Ga1.2Sb0.8Se0.3 datasheet
ML-estimated band-gap energy (typ.): 0.46 eV

HfB13 datasheet
ML-estimated room-temperature resistivity (typ.): 28.7 μΩ cm

Tb6H10Ru datasheet
ML-estimated bulk modulus (typ.): 74 GPa

EuGe2O4 datasheet
ML-estimated band-gap energy (typ.): 3.0 eV

Ia-3d Ca2.8512Ba0.0288Fe0.09Mn0.03Al2Si3O12 datasheet
ML-estimated total thermal conductivity (typ.): 0.058 W/(cm K)

MoO1.97Se0.03 datasheet
ML-estimated band-gap energy (typ.): 0.63 eV

Cmcm NbBAl datasheet
ML-estimated bulk modulus (typ.): 220 GPa

Cr4ErAl8 datasheet
ML-estimated bulk modulus (typ.): 117 GPa

SnPbSrSe4 (space group Fdd2) datasheet
ML-estimated band-gap energy (typ.): 1.2 eV

CuYGeSe4 datasheet
ML-estimated band-gap energy (typ.): 1.3 eV

AuRb4I3Br4Cl6 datasheet
ML-estimated formation enthalpy (typ.): -1.05 eV/atom

AuSb2Pr datasheet
ML-estimated Debye temperature (typ.): 192 K

CsTi1.11Te0.89O6 datasheet
ML-estimated band-gap energy (typ.): 3.5 eV

NdRbAs2O7 datasheet
ML-estimated dielectric constant ε_∞ (typ.): 3.34

MnSi2Ru2 datasheet
ML-estimated C_33 (typ.): 323 GPa

PtMo3O8 datasheet
ML-estimated formation enthalpy (typ.): -1.85 eV/atom